Machine-learning estimates, not calculations

{"compound": "Nb(110)/MoB(110) stack", "method": "surrogate r2SCAN+rVV10", "remark": "this method has passed no lab check, and failed one on pairs that react", "ideal work of separation [J/m^2]": 4.36}
{"compound": "tetragonal Hf3Ge(100)/orthorhombic ZrSi(010) stack", "method": "surrogate r2SCAN+rVV10", "ideal work of separation [J/m^2]": 3.21}